Machine-learning estimates, not calculations

surrogate r²SCAN+rVV10 predicts that a Co2MnSi (110) [Fm-3m]/NbRh3 (110) [Pm-3m] junction has an ideal work of separation of 4.38 J m-2. surrogate r²SCAN+rVV10 gives a Hf (0001) [P6_3/mmc]/Ti3Se4 (10-10) [P6_3/m] junction an ideal work of separation of 2.29 J m-2. surrogate r²SCAN+rVV10 gives an Ag (111) [Fm-3m]/GeSb2Te4 (0001) [R-3m] junction (remark: this method failed a lab check: work of separation) an ideal work of separation of 0.82 J m-2. surrogate r²SCAN+rVV10 predicts that Cd(0001) on AlN(11−20) (wurtzite structure) (remark: this method failed its lab check) has an ideal work of separation of 0.85 J m-2. surrogate r²SCAN+rVV10 predicts that a CoSi (100) [P2_13]/TaN (10-10) [P-62m] junction has an ideal work of separation of 3.47 J m-2. surrogate r²SCAN+rVV10 gives a VTc (110) [Pm-3m]/CuInSe2 (110) [I-42d] junction (remark: this method failed a lab check: work of separation) an ideal work of separation of 2.34 J m-2. surrogate r²SCAN+rVV10 predicts that TaN-terminated Ta2N (−12−11) with an AgMg (110) overlayer (remark: this method has passed no lab check, and failed one on pairs that react) has an ideal work of separation of 2.31 J m-2. surrogate r²SCAN+rVV10 gives a LaRu2 (111) [Fd-3m]/SnO2 (110) [P4_2/mnm] junction (remark: this method failed a lab check: work of separation) an ideal work of separation of 2.36 J m-2. surrogate r²SCAN+rVV10 predicts that a SmSI (0001) [R-3m]/SnSe (100) [Pnma] junction has an ideal work of separation of 0.23 J m-2. surrogate r²SCAN+rVV10 gives a ZrMo2 (110) [Fd-3m]/TmIn3 (100) [Pm-3m] junction an ideal work of separation of 3.3 J m-2. surrogate r²SCAN+rVV10 gives a ZnCl2 (010) [Pna2_1]/LiF (100) [Fm-3m] junction an ideal work of separation of 0.32 J m-2. surrogate r²SCAN+rVV10 gives a Pt (110) [Fm-3m]/IrP3 (100) [Im-3] junction (remark: this method failed a lab check: work of separation) an ideal work of separation of 3.91 J m-2. surrogate r²SCAN+rVV10 predicts that Pm-3m NbIr3(100) on I-42d CaGeN2(001) (remark: this method failed a lab check: work of separation) has an ideal work of separation of 3.76 J m-2. surrogate r²SCAN+rVV10 gives a HfGe2 (010) [Cmcm]/Ba2SnO4 (001) [I4/mmm] junction (remark: this method failed a lab check: work of separation) an ideal work of separation of 0.79 J m-2. surrogate r²SCAN+rVV10 gives a W (111) [Im-3m]/HgIn (11-20) [R-3m] junction an ideal work of separation of 2.84 J m-2. surrogate r²SCAN+rVV10 gives P4/mmm TaRu(101) on Cmcm BaPd(111) an ideal work of separation of 2.32 J m-2.